Properties predicted by machine learning (not first-principles results)

According to ML-r²SCAN, VCoIr14 (Amm2, #38) has an estimated band-gap energy of 0.00 eV. At the ML-r²SCAN level, chalcopyrite-type LiPN2 shows an electronic dielectric permittivity ε_el (r2SCAN meta-GGA) of 4.01. At the ML-r2SCAN+rVV10 with HSE06 band edges level, the orthorhombic BaPdS2 (010)/hexagonal aluminum nitride (10-10) interface shows a VBO (BaPdS2 relative to AlN) of 1.07 eV. At the ML-r²SCAN level, La4YS5 (I4/m, #87) shows a ΔH_f of -2.38 eV per atom. According to ML-DD-RSH-CAM with spin-orbit coupling, In3GaO6 (R-3) has an estimated band-gap energy of 4.13 eV. According to ML-r²SCAN, Co2CuGe (P-3m1, #164) has an average linear thermal expansivity at T = 300 K of 15.4 ppm/°C. According to ML-r²SCAN, a neutral vacancy on the phosphorus sublattice (VP) in Rb2SiP2 (Ibam, #72) (under phosphorus-rich conditions) has an E_form of 2.81 eV. According to ML-r²SCAN, PbW3SeS4O4 (P312) has an estimated band-gap energy of 1.37 eV. At the ML-r²SCAN level, the (1 0 0) surface plane of ZrSnSiO6 (P21/c, #14) (from the bulk band edges) shows an ionization potential (IP) of 8.27 eV. According to an ML model of a dielectric-dependent hybrid with spin–orbit coupling, Ba0.5Pb0.5Zr0.25Ti0.75O3/AgTa0.25Sb0.75O3 on NaNbO3(001) (remark: this method failed a lab check) has a CBO (AgTa0.25Sb0.75O3 relative to Ba0.5Pb0.5Zr0.25Ti0.75O3) of -0.72 eV. At the ML-r²SCAN level, Li2TeO3 (P-3) shows an electronic dielectric permittivity ε_el (r2SCAN meta-GGA) of 3.02. According to ML-r2SCAN+rVV10 with HSE06 band edges, selenium on the arsenic site (SeAs) in As2Te3 (C2/m, #12) (at the defect's most favorable μ limit) (remark: further charges may be stable) has an E_form (E_F at midgap) of 0.81 eV. According to ML-r²SCAN, Y6ScZr5 (Immm, #71) has a K_0 of 56 GPa. According to ML-r²SCAN, La4Nb4Fe7NiGe8C4 (Cm, #8) has an elastic shear modulus of 72 GPa. According to ML-r2SCAN with HSE06 band edges, the tantalum disulfide–O-terminated diamond (001) interface (remark: this method failed a lab check) has an n-type SBH of 2.65 eV. According to ML-r2SCAN+rVV10, Y3CoAg2Sb3 (P4332, #212) (remark: without LO-TO splitting) has an ω_max(Γ) of 203 cm-1.